HoAgSi (space group F-43m) by ML-r²SCAN -> lower limit of lattice thermal conductivity 0.660 W/m·K
Ca5Zr5Co6Ni6P12 (space group Pmma) by ML-r²SCAN (remark: probably metallic, and in good metals electrons carry most of the heat) -> lower limit of lattice thermal conductivity 1.29 W/m·K
PdZn (space group I4/m) by ML-r²SCAN (remark: probably metallic, and in good metals electrons carry most of the heat) -> lower limit of lattice thermal conductivity 0.86 W/m·K
Ca2Ni3PdGe4 (space group P-4m2) by ML-r²SCAN (remark: probably metallic, and in good metals electrons carry most of the heat) -> lower limit of lattice thermal conductivity 0.86 W/m·K